Sn₅Sr₃Ba₂N₁₀ (space group R-3)
functional: ML-r²SCAN
electron mass (along c): 0.226 m_e